Values estimated by a neural network (not simulated directly).

According to an ML model of a dielectric-dependent hybrid + SOC, the KTa0.75Nb0.25O3/PbTiO3 heterojunction, strained to SrZr0.5Ti0.5O3 (001) (remark: this method failed a lab check) has a valence band offset of the first layer with respect to the second layer of -1.05 eV. At the ML model of a dielectric-dependent hybrid + SOC level, the Ca0.5Pb0.5Zr0.5Ge0.5O3/K0.5Na0.5SbO3 heterojunction, strained to GdScO3 (001) (remark: this method failed a lab check) shows a valence band offset of the first layer with respect to the second layer of 1.55 eV. At the ML model of a dielectric-dependent hybrid + SOC level, the SrSn0.25Ti0.75O3/KTa0.25Sb0.75O3 heterojunction, strained to La0.5Bi0.5AlO3 (001) (remark: this method failed a lab check) shows a valence band offset of the first layer with respect to the second layer of 0.75 eV. According to an ML model of a dielectric-dependent hybrid + SOC, the PbHf0.25Ti0.75O3/CaSnO3 heterojunction, strained to La0.5Bi0.5Al0.5Sc0.5O3 (001) (remark: this method failed a lab check) has a valence band offset of the first layer with respect to the second layer of 1.96 eV.